Predictions of a model fitted to DFT for possibly hypothetical materials

Si₀.₅₅B₀.₄₁Nb₀.₀₄O₁.₈₂ glass | ML-r2SCAN with HSE06's shift (remark: a learned potential made the glass; this method failed a lab check) | estimated Tauc bandgap Eg 5.6 eV
Nb₁₅FeNi₄Pd₉ in Cmmm, orthorhombic, neutral V_Nb, Nb-rich growth conditions | ML-r2SCAN | formation enthalpy 1.8 eV
P4/nmm BiOBr(001) on P-3m1 CaI2(0001) | ML-r2SCAN+rVV10 (remark: this method failed a lab check) | interface separation energy 0.2 J/m2
amorphous Hf67Ca20Si7Se6 oxide | ML-r2SCAN with HSE06's shift (remark: a learned potential made the glass; this method failed a lab check) | estimated Tauc bandgap Eg 5.2 eV
Bi₂AlS₄Br in C2/m, monoclinic | ML-r2SCAN+rVV10 | estimated electronic band gap 2.1 eV
1L WSSe (S side down) supported on Sn (100) | ML-r2SCAN+rVV10 with HSE06 band edges (remark: this method failed a lab check) | Schottky barrier height for electrons 0.5 eV
Tb₂Cu₂Zn in P4/mbm, tetragonal, neutral V_Tb, Tb-rich growth conditions | ML-r2SCAN | formation enthalpy 2.7 eV
cubic BeSe (110)/orthorhombic SrRuO₃ (010) stack | ML-r2SCAN+rVV10 (remark: this method failed a lab check) | interface separation energy 1.4 J/m2
fluorite-type HgF₂ (111)/rhombohedral KSmS₂ (101̄4) interface | ML-r2SCAN+rVV10 with HSE06 band edges (remark: 4f levels left out) | Ev(film) - Ev(substrate) -2.0 eV
Hg₃SbSr₃ in P6₃/m, hexagonal | ML-r2SCAN+rVV10 (remark: without LO-TO splitting) | ω_max(Γ) 132 1/cm
PbIrO₂ in R3̄m, rhombohedral, Pb–Ir antisite pair, charge: 0 | ML-r2SCAN+rVV10 | formation energy of a pair of neighbouring anti-site defects 3.4 eV
Y₄HoGa₆Si₈Ni₁₀ in Fmmm, orthorhombic | ML-r2SCAN | ħω_p 3.4 eV
LiYAl₄C₄ in P3m1, trigonal, (213̄0) facet | ML-r2SCAN | ionization potential 3.7 eV
Cu₃NbZn₄ in P4̄3m, cubic, neutral V_Nb, Nb-rich growth conditions | ML-r2SCAN | formation enthalpy 1.3 eV
Ca2MnWO6 in P21/c | ML-r2SCAN+U | electron band mass 3 m_e
orthorhombic YSi (111)/cubic antiperovskite Ca₃PN (110) | ML-r2SCAN+rVV10 with HSE06 band edges (remark: this method failed a lab check) | Schottky barrier height for electrons 1.2 eV
InAl2Sb3 in Amm2, In and Sb on each other's sites, charge: 0 | ML-r2SCAN+rVV10 | formation energy of a pair of neighbouring anti-site defects 1.8 eV
marcasite-type CuSe₂ (010)/cubic PrN (100) | ML-r2SCAN+rVV10 with HSE06 band edges (remark: this method failed a lab check; 4f levels left out) | Schottky barrier height for electrons 0.1 eV
BeTe₁₀As₆ in C222, orthorhombic | ML-r2SCAN+rVV10 | estimated electronic band gap 0.5 eV
amorphous Ge39In13Se48 | ML-r2SCAN+rVV10 (remark: a learned potential made the glass) | ΔEf -0.2 eV/atom
C2/m ZnV2O6(10-1) on P4/nmm SnO(001) | ML-r2SCAN+rVV10 (remark: this method failed a lab check) | interface separation energy 0.4 J/m2
Rh (111)–NiSi (210) interface | ML-r2SCAN+rVV10 (remark: this method failed a lab check) | work of interfacial separation per unit area 4.3 J/m2
Ba₃CaY₄Mg₈Ag₈ in I4/mmm, tetragonal | ML-r2SCAN | estimated electronic band gap 0.0 eV
amorphous Ta0.6La0.4O2.1 on GaN | ML-r2SCAN with hybrid band edges (remark: a learned potential made the glass; this method failed a lab check) | Ec(insulator) - Ec(semiconductor) 1.7 eV